Neural-network predictions for real and hypothetical materials:

ML-r2SCAN predicts that hexagonal Os₆ZnTi (space group P6̄m2) has a formation enthalpy of 0.0 eV/atom. ML-r2SCAN+rVV10 with HSE06 band edges predicts that rhombohedral LiTaO₃(112̄0) contacted by cubic TmMg(100) (remark: this method failed a lab check; 4f levels left out) has an Ec − EF at the interface of 0.5 eV. ML-r2SCAN predicts that amorphous 70.1SiO₂-24La₂O₃-5.8Al₂O₃ (mol%) (remark: a learned potential made the glass) has a ΔEf of -3.3 eV/atom. ML-HSE06 gives Be2AlPN4 (space group Cc) a predicted band gap Eg of 6.1 eV.